None of the values below was calculated or measured; each is a machine-learned estimate of what the named method would yield. Some random noise has been added.

Turning to a complex of substitutional Ca on the Hf site and a single Fe atom replacing Hf at nearest-neighbour separation in polar orthorhombic HfO2, the ML-estimated HSE06 defect binding energy (pair and separate parts all uncharged, positive means bound) amounts to 1.2 eV.
Note that the ML-estimated HSE06 defect binding energy (pair and separate parts all uncharged, positive means bound) for Ba on the Ti sublattice paired with the Sc_i defect at nearest-neighbour distance in rutile TiO2 is 4.6 eV.
For the Cr_i defect at the junction of Au3Zn and Si(111) (remark: an idealized interface), the bulk-to-interface transfer energy (dopant energy at the best interface site minus that in the semiconductor) expected from ML-estimated r2SCAN is -1.0 eV.
The work of separation after relaxation for In(101) in contact with VC(110) (rock salt structure) across an interface containing a sheet density of 6.2e14 H atoms per cm² (remark: not checked against measurements), according to ML-estimated r2SCAN, is 0.93 J/m².
This section concerns an interface holding 1.4 Mn atoms per square nanometre between Na(110) and B-ended rhombohedral MoB2-type MoB2(0001) (remark: not checked against measurements), whose relaxed work of separation in ML-estimated r2SCAN is about 1.8 J/m².
Within ML-estimated HSE06, the pair binding energy (energy of the isolated neutral defects minus that of the neutral pair) for the Ga_Zn substitutional defect directly beside the B_i defect in zinc-blende ZnS comes to about 1.8 eV.
We report the ML-estimated r2SCAN impurity-modified work of separation for Ce(001) on C40-type TaSi2(10-11) with F at 1.50 monolayer coverage between them (remark: not checked against measurements) as 1.70 J/m².
For Cd occupying one Ge site and Pt at an interstitial site in adjacent positions in the SiGe (F-43m) lattice, the pair binding strength (energy by which the neutral pair lies below its separate neutral constituents) at the ML-estimated HSE06 level of theory is about 1.64 eV.
The ML-estimated r2SCAN data give the work of separation after relaxation for Cd(0001) on ZrO2(111) (baddeleyite structure) with 12.8 atoms/nm² of C between them (remark: not checked against measurements) as about 0.1 J/m2.
The relaxed work of adhesion obtained with ML-estimated r2SCAN for a layer of In(101) on a substrate of ScB2(10-11) (aluminium diboride structure) with 2.4e14 S atoms per square centimetre sandwiched between them (remark: not checked against measurements) is 1.00 J/m2.
